Machine-learning estimates, not calculations

## Al2O3 [C2/m], interstitial Co atom in the +2 charge state, θ-phase
estimated r2SCAN results
migration barrier: 0.5 eV

## hafnon (HfSiO4), W on Si's site next to Y on Hf's site
estimated HSE06 results
remark: shallow levels aren't counted
position of the -2/-3 level above the VBM: 6.73 eV

## polar orthorhombic HfO2, Lu substituting for Hf as a nearest neighbour of Li at an interstitial site
surrogate HSE06 results
complex binding energy, Lu_Hf(-1) + Li_i(-1) → Lu_Hf–Li_i(-2): 0.11 eV

## 4H-SiC, one F atom in place of a host C atom immediately neighbouring Mg on the C sublattice
ML-HSE06 results
binding energy (positive if they attract) (Fermi level at the valence band's top): -0.06 eV

## diamond (C), P_C-Na_i complex
ML-estimated HSE06 results
remark: shallow levels aren't counted
location of ε(+2/+1) above the valence band edge: 3.24 eV

## bixbyite Y2O3, Mo_Y-Ni_i complex
estimated HSE06 results
binding energy (positive if they attract) (between neutral defects): 0.72 eV

## rutile TiO2, Bi on interstitial sites in charge state +5
ML-r2SCAN results
migration barrier: 1.8 eV

## tetragonal SrTiO3 [I4/mcm], Hf_Ti-Hf_Ti complex
ML-HSE06 results
binding energy at E_F = the host's own trapped hole's level: -0.14 eV